Machine-learning estimates, not calculations

[surrogate HSE06] zinc-blende GaAs in F-43m, Ga_As-P_As complex: binding energy, neutral complex from neutral partners = 0.23 eV
[estimated HSE06] zinc-blende ZnS in F-43m, nearest-neighbor pair of N substituting for S and substitutional Ag on the Zn sublattice (remark: shallow levels aren't counted): location of ε(-1/-2) above the valence band edge = 1.39 eV
[surrogate HSE06] wurtzite ZnO, Fe-on-Zn substitution paired with Mg substituting for Zn at nearest-neighbour distance (remark: shallow levels aren't counted): ε(+1/0) measured down from the conduction band edge = 0.71 eV
[ML-HSE06] zinc-blende SiGe, nearest-neighbour pair of a single Si interstitial and an extra Si atom between lattice sites, an ordered alloy (remark: shallow levels aren't counted): transition level for +2/0 relative to the VBM = 0.32 eV
[ML-HSE06] alpha-quartz GeO2, La on Ge's site next to N on O's site: binding energy of the pair in charge state 0 = 1.33 eV
[ML-estimated r²SCAN] Ga2O3 in C2/m, vanadium migration by the interstitial mechanism, β-phase, charge +5: migration barrier = 1.37 eV
[ML-predicted HSE06] zinc-blende ZnTe, complex of the Te monovacancy and the In-on-Zn substitution at nearest-neighbour separation (remark: shallow levels aren't counted): transition level above valence band (+3/+1) = 0.44 eV
[ML-HSE06] InGaZnO4 in P2/m, Fe substituting for In and a single Sn atom replacing Ga on neighbouring sites, an ordered alloy (remark: shallow levels aren't counted): thermodynamic +2/+1 level above the valence band = 0.05 eV
[surrogate HSE06] polar orthorhombic HfO2 in Pca21, W at a Hf site next to a Cr interstitial: reaction energy gain for W_Hf(-1) + Cr_i(-1) → W_Hf–Cr_i(-2) = 1.2 eV
[ML-estimated HSE06] sapphire (Al2O3), Br_O-V_Al pair: binding energy (positive if they attract) (Br_O(+1) + v_Al(-1) → Br_O–v_Al(0)) = 3.76 eV
[estimated HSE06] HfZrO4 in Pc, nearest-neighbour pair of Zn at a site normally held by Hf and B occupying one Zr site, an ordered alloy (remark: shallow levels aren't counted): -3/-5 charge-state transition energy above the VBM = 5.51 eV
[estimated HSE06] orthorhombic Si2N2O, Be on Si's site next to Se on N's site: binding energy (positive if they attract) (Be_Si(-2) + Se_N(+1) → Be_Si–Se_N(-1)) = 2.6 eV
[estimated HSE06] germanium, complex of Lu on the Ge sublattice and Zn on the Ge sublattice at nearest-neighbour separation: binding energy (positive if they attract) (Lu_Ge(+1) + Zn_Ge(-2) + h⁺ → Lu_Ge–Zn_Ge(0)) = 1.3 eV
[ML-predicted HSE06] zircon, ZrSiO4, In_Zr substitution next to phosphorus substituting for silicon (remark: shallow levels aren't counted): location of ε(0/-2) above the valence band edge = 5.84 eV
[ML-predicted HSE06] bulk 2H-MoS2, C on the S sublattice paired with a single Si atom replacing Mo at nearest-neighbour distance: binding energy (Fermi level at mid-gap) = 0.72 eV
[ML-predicted HSE06] diamond cubic Si in Fd-3m, Ag_Si-P_Si complex (remark: shallow levels aren't counted): (+1/0) level measured from the valence band maximum = 0.31 eV